Surrogate-model predictions for materials that may not exist.

We ran ML-r²SCAN on a learned potential's paths on calcium vacancy diffusion in Ca6Gd2O [No. 225] (path: the easiest) and found that its diffusion barrier is 0.38 eV.

We ran ML-r²SCAN+rVV10 on a learned potential's paths on silver vacancy diffusion in AgMg2YSe4 [No. 121] (ion charge: 1, path: the easiest) and found that its diffusion barrier is 0.91 eV.

We ran ML-HSE06 on a learned potential's paths on oxygen vacancy diffusion in Ni2GaO2(BO3) ludwigite (ion charge: 2, path: the easiest) and found that its diffusion barrier is 1.06 eV.

When sulfur vacancy diffusion in Ba3Sr2Cd5S5O5 [No. 186] (ion charge: 3, path: the easiest) is calculated with ML-HSE06 on a learned potential's paths, the diffusion barrier is 1.03 eV.